ML-DFT-r2SCAN predicts that NbPt₃ (space group #221) has a formation energy E_f calculated with spin–orbit coupling (SOC) of -0.55 eV per atom.